According to ML-r2SCAN with HSE06 band edges, AuAl2 on ZnO(10-10) (remark: this method failed a lab check) has a Schottky barrier to the conduction band of -0.3 eV.
At the ML-r2SCAN with HSE06 band edges level, AuIn2 on InP(001) (remark: this method failed a lab check) shows a Schottky barrier to the conduction band of 0.5 eV.
At the ML-r2SCAN with HSE06 band edges level, ScPd3 on AlGaN2(0001) (remark: this method failed a lab check) shows a Schottky barrier to the conduction band of 2.2 eV.
According to ML-r2SCAN with HSE06 band edges, Nb3In on Si(001) (remark: this method failed a lab check) has a Schottky barrier to the conduction band of 0.3 eV.
At the ML-r2SCAN with HSE06 band edges level, VP4 on GaN(0001) (remark: this method failed a lab check) shows a Schottky barrier to the conduction band of 0.6 eV.
At the ML-r2SCAN with HSE06 band edges level, EuSi2 on Si(110), with interfacial Zn (remark: this method failed a lab check) shows a Schottky barrier to the conduction band of 0.6 eV.
According to ML-r2SCAN with HSE06 band edges, PdGa5 on InP(110) (remark: this method failed a lab check) has a Schottky barrier to the conduction band of 0.4 eV.
At the ML-r2SCAN with HSE06 band edges level, TaNi2 on Ge(001) (remark: this method failed a lab check) shows a Schottky barrier to the conduction band of 0.6 eV.
According to ML-r2SCAN with HSE06 band edges, Mg5Ga2 on CdSe(0001) (remark: this method failed a lab check) has a Schottky barrier to the conduction band of -0.5 eV.
At the ML-r2SCAN with HSE06 band edges level, PtCoO2 on O-terminated diamond(001) (remark: this method failed a lab check) shows a Schottky barrier to the conduction band of 3.1 eV.
According to ML-r2SCAN with HSE06 band edges, IrTe2 on SiGe(001) (remark: this method failed a lab check) has a Schottky barrier to the conduction band of 0.8 eV.
According to ML-r2SCAN with HSE06 band edges, EuSi2 on AlN(0001) (remark: this method failed a lab check) has a Schottky barrier to the conduction band of 1.8 eV.
At the ML-r2SCAN with HSE06 band edges level, Ru2B3 on AlGaN2(000-1) (remark: this method failed a lab check) shows a Schottky barrier to the conduction band of 1.6 eV.
At the ML-r2SCAN with HSE06 band edges level, YCu2 on N-terminated diamond(110) (remark: this method failed a lab check) shows a Schottky barrier to the conduction band of 2.6 eV.
At the ML-r2SCAN with HSE06 band edges level, LaGa2 on O-terminated diamond(001) (remark: this method failed a lab check) shows a Schottky barrier to the conduction band of 4.0 eV.
At the ML-r2SCAN with HSE06 band edges level, TiPt3 on Si(110), with interfacial S (remark: this method failed a lab check) shows a Schottky barrier to the conduction band of 0.5 eV.
At the ML-r2SCAN with HSE06 band edges level, Nb3In on AlGaAs2(001) (remark: this method failed a lab check) shows a Schottky barrier to the conduction band of 0.8 eV.
At the ML-r2SCAN with HSE06 band edges level, HfGa3 on 4H-SiC(0001) (remark: this method failed a lab check) shows a Schottky barrier to the conduction band of 1.2 eV.
According to ML-r2SCAN with HSE06 band edges, Ta2Se on AlN(000-1) (remark: this method failed a lab check) has a Schottky barrier to the conduction band of 3.0 eV.
According to ML-r2SCAN with HSE06 band edges, ScRu on diamond(111) (remark: this method failed a lab check) has a Schottky barrier to the conduction band of 4.2 eV.
At the ML-r2SCAN with HSE06 band edges level, LaGa2 on β-Ga2O3(001) (remark: this method failed a lab check) shows a Schottky barrier to the conduction band of 0.0 eV.
According to ML-r2SCAN with HSE06 band edges, TiB on Si(001), with interfacial Mg (remark: this method failed a lab check) has a Schottky barrier to the conduction band of 0.3 eV.
According to ML-r2SCAN with HSE06 band edges, Sb on F-terminated diamond(110) (remark: this method failed a lab check) has a Schottky barrier to the conduction band of 0.9 eV.
At the ML-r2SCAN with HSE06 band edges level, Mo2C on β-Ga2O3(010) (remark: this method failed a lab check) shows a Schottky barrier to the conduction band of 0.5 eV.
According to ML-r2SCAN with HSE06 band edges, RhGa on ZnSe(110) (remark: this method failed a lab check) has a Schottky barrier to the conduction band of 1.0 eV.
At the ML-r2SCAN with HSE06 band edges level, YNi on Ge(111) (remark: this method failed a lab check) shows a Schottky barrier to the conduction band of 0.4 eV.
According to ML-r2SCAN with HSE06 band edges, HfAl3 on GaAs(110) (remark: this method failed a lab check) has a Schottky barrier to the conduction band of 0.5 eV.
At the ML-r2SCAN with HSE06 band edges level, HfPt3 on Ge(111) (remark: this method failed a lab check) shows a Schottky barrier to the conduction band of 0.7 eV.
At the ML-r2SCAN with HSE06 band edges level, ScGa2 on CdSe(0001) (remark: this method failed a lab check) shows a Schottky barrier to the conduction band of -0.5 eV.
At the ML-r2SCAN with HSE06 band edges level, TiB2 on Si(001), with interfacial Mo (remark: this method failed a lab check) shows a Schottky barrier to the conduction band of 0.4 eV.
According to ML-r2SCAN with HSE06 band edges, TiS on Si(111), with interfacial Er (remark: this method failed a lab check; 4f levels left out) has a Schottky barrier to the conduction band of 0.2 eV.
At the ML-r2SCAN with HSE06 band edges level, ErAu on 6H-SiC(000-1) (remark: this method failed a lab check; 4f levels left out) shows a Schottky barrier to the conduction band of 1.6 eV.